A fitted model's guesses for real and hypothetical materials

Formula	Symmetry	Theory	Estimated bandgap energy [eV]
Mg<sub>2</sub>Mn<sub>5</sub>Be<sub>3</sub>S<sub>25</sub>	Pa-3, No. 205	ML-HSE06	0.1
CdMnN<sub>2</sub>	P6<sub>3</sub>/mmc, No. 194	ML-HSE06	0.4
CaBa(OH)<sub>2</sub>Br<sub>2</sub>	P4<sub>2</sub>, No. 77	ML-HSE06	5.9
Ba2Cu2SbP	P-6m2	ML-HSE06	0.1
SrLu2Ga2O8	P21/c	ML-HSE06	5.1
RbFr<sub>2</sub>Bi<sub>3</sub>F<sub>12</sub>	R-3m, No. 166	ML-HSE06	5.7
KCdBr<sub>3</sub>	Pm-3m, No. 221	ML-DD-RSH-CAM with spin-orbit coupling	3.5
K<sub>2</sub>U<sub>2</sub>GeS<sub>6</sub>	C2/m, No. 12	ML-HSE06	1.7
Y<sub>2</sub>Au<sub>2</sub>Si	P4/mbm, No. 127	ML-HSE06	0.0
Cu<sub>8</sub>Y<sub>15</sub>InO<sub>32</sub>	R-3m, No. 166	ML-PBE0	3.7
NH<sub>4</sub>PbCl<sub>3</sub>	R3, No. 146	ML-HSE06+D3	3.5
Ba<sub>3</sub>Sr<sub>9</sub>Bi<sub>4</sub>I<sub>4</sub>Br<sub>8</sub>	C2, No. 5	ML-HSE06	2.0
Sn2TeCl2	P21/m	ML-G0W0 with spin-orbit coupling	1.7
YScTeS<sub>2</sub>	P2<sub>1</sub>/c, No. 14	ML-QSGW	2.6
Li<sub>15</sub>Zn<sub>3</sub>N<sub>7</sub>	P3m1, No. 156	ML-GW (G₀W₀@r²SCAN)	2.1
La<sub>9</sub>Cr<sub>4</sub>H<sub>21</sub>C<sub>27</sub>N<sub>7</sub>O<sub>12</sub>	Pmmn, No. 59	ML-HSE06	0.2
V<sub>2</sub>Si<sub>4</sub>O<sub>11</sub>	P-1, No. 2	ML-HSE06	3.3
YAl<sub>4</sub>BTe<sub>8</sub>O<sub>25</sub>	P6<sub>3</sub>/m, No. 176	ML-HSE06	4.9
La<sub>3</sub>In<sub>8</sub>GaO<sub>18</sub>	C2, No. 5	ML-G0W0 with spin-orbit coupling	3.6
BaIrInP	C2/c, No. 15	ML-HSE06	0.0
K<sub>3</sub>NaAc<sub>2</sub>Al<sub>4</sub>I<sub>22</sub>	P6<sub>3</sub>/mmc, No. 194	ML-HSE06	3.6
Cu<sub>3</sub>MnS<sub>6</sub>	P2<sub>1</sub>/m, No. 11	ML-HSE06	0.0
Sc<sub>4</sub>GeTe<sub>2</sub>S	Amm2, No. 38	ML-HSE06	0.0
RbLiSe3	P21/c	ML-HSE06	1.9
SrInSiN<sub>3</sub>	P2<sub>1</sub>, No. 4	ML-DD-RSH-CAM with spin-orbit coupling	3.6
calcium diazenide	C2/c, No. 15	ML-HSE06	0.3
AcNbN<sub>3</sub>	Cm, No. 8	ML-HSE06	1.8
Ra<sub>2</sub>AsReO<sub>6</sub>	Fm-3m, No. 225	ML-HSE06	0.8
La<sub>3</sub>GdO<sub>6</sub>	R-3, No. 148	ML-HSE06	5.3
Tl24Mg3SnBr32	Pm-3m	ML-HSEsol	2.5
Al<sub>8</sub>SiO<sub>14</sub>	Cm, No. 8	ML-HSE06	5.8
C<sub>34</sub>H<sub>28</sub>N<sub>4</sub>	C2/m, No. 12	ML-HSE06	3.4